Learned estimates of DFT results (not calculations):

ML-r²SCAN with hybrid band edges predicts that a-HfO2 on a SiGe substrate (remark: a learned potential made the glass; this method failed a lab check) has an electron barrier of 2.03 eV.
ML-r²SCAN with hybrid band edges gives a-La0.7Ca0.3O1.35 on a Ge substrate (remark: a learned potential made the glass; this method failed a lab check) an electron barrier of 2.57 eV.
ML-r²SCAN with hybrid band edges predicts that a-Ba0.9Lu0.1O1.05 on a GaN substrate (remark: a learned potential made the glass; this method failed a lab check) has an electron barrier of 0.78 eV.
ML-r²SCAN with hybrid band edges gives a-Y0.7V0.3O1.8 on a 4H-SiC substrate (remark: a learned potential made the glass; this method failed a lab check) an electron barrier of -0.24 eV.
ML-r²SCAN with hybrid band edges gives amorphous Dy2O3 on In2AsP (remark: a learned potential made the glass; this method failed a lab check; 4f levels left out) an electron barrier of 2.56 eV.
ML-r²SCAN with hybrid band edges predicts that a-Sc0.6B0.4O1.5 on a GaN substrate (remark: a learned potential made the glass; this method failed a lab check) has an electron barrier of 2.66 eV.
ML-r²SCAN with hybrid band edges predicts that a-Si0.8Al0.2O1.9 on a GaAs substrate (remark: a learned potential made the glass; this method failed a lab check) has an electron barrier of 3.80 eV.
ML-r²SCAN with hybrid band edges predicts that amorphous Nb0.9Si0.1O2.45 on SiGe (remark: a learned potential made the glass; this method failed a lab check) has an electron barrier of 0.45 eV.
ML-r²SCAN with hybrid band edges gives a-Y0.9La0.1O1.5 on a 4H-SiC substrate (remark: a learned potential made the glass; this method failed a lab check) an electron barrier of -0.14 eV.
ML-r²SCAN with hybrid band edges predicts that amorphous Zr0.9Zn0.1O1.9 on monolayer MoS2 (remark: a learned potential made the glass; this method failed a lab check) has an electron barrier of 1.94 eV.
ML-r²SCAN with hybrid band edges gives amorphous Si0.6B0.4O1.8 on 4H-SiC (remark: a learned potential made the glass; this method failed a lab check) an electron barrier of 3.49 eV.
ML-r²SCAN with hybrid band edges predicts that a-Al0.5Si0.5S1.07N0.46 on a Ge substrate (remark: a learned potential made the glass; this method failed a lab check) has an electron barrier of 2.53 eV.
ML-r²SCAN with hybrid band edges gives a-Si0.7Ca0.3O1.7 on an InGaAs2 substrate (remark: a learned potential made the glass; this method failed a lab check) an electron barrier of 3.97 eV.
ML-r²SCAN with hybrid band edges predicts that a-Ga0.6Sn0.4O1.7 on a GaN substrate (remark: a learned potential made the glass; this method failed a lab check) has an electron barrier of -0.66 eV.
ML-r²SCAN with hybrid band edges predicts that a-Hf0.8Y0.2O1.63Sc0.18 on a 4H-SiC substrate (remark: a learned potential made the glass; this method failed a lab check) has an electron barrier of 0.51 eV.
ML-r²SCAN with hybrid band edges gives a-Tb0.8Sc0.2O1.9 on an InP substrate (remark: a learned potential made the glass; this method failed a lab check; 4f levels left out) an electron barrier of 2.52 eV.
ML-r²SCAN with hybrid band edges predicts that a-Si0.8Hf0.2O2 on a 1L-WS2 substrate (remark: a learned potential made the glass; this method failed a lab check) has an electron barrier of 2.57 eV.
ML-r²SCAN with hybrid band edges predicts that a-Nb0.7Zr0.3O2.01N0.22 on a Ge substrate (remark: a learned potential made the glass; this method failed a lab check) has an electron barrier of 1.05 eV.
ML-r²SCAN with hybrid band edges gives amorphous Tb1O0.91N0.39 on GaN (remark: a learned potential made the glass; this method failed a lab check; 4f levels left out) an electron barrier of 0.71 eV.
ML-r²SCAN with hybrid band edges predicts that amorphous MgO on 4H-SiC (remark: a learned potential made the glass; this method failed a lab check) has an electron barrier of -0.20 eV.
ML-r²SCAN with hybrid band edges predicts that a-Sc0.8Hf0.2O1.6 on a SiGe3 substrate (remark: a learned potential made the glass; this method failed a lab check) has an electron barrier of 2.35 eV.
ML-r²SCAN with hybrid band edges predicts that amorphous Ti0.9Ta0.1O1.76N0.2 on GaN (remark: a learned potential made the glass; this method failed a lab check) has an electron barrier of 0.45 eV.
ML-r²SCAN with hybrid band edges predicts that amorphous SnSrO3 on Si (remark: a learned potential made the glass; this method failed a lab check) has an electron barrier of -0.22 eV.
ML-r²SCAN with hybrid band edges predicts that a-La0.7B0.3O1.5 on a GaN substrate (remark: a learned potential made the glass; this method failed a lab check) has an electron barrier of 2.17 eV.